Estimated by a model fitted to DFT

formula & theory & interfacial work of separation [J/m^2] \\
\hline
Fm-3m ThSe(100) on Im-3m Na(110) & surrogate r²SCAN+rVV10 & 0.4 \\